{"formula": "orthorhombic Sr₃P₄(010) on a rhombohedral BaTiO₃(112̄0) substrate", "xc": "ML-r2SCAN+rVV10 with HSE06 band edges", "VBO (Sr₃P₄ − BaTiO₃) [eV]": 3.07}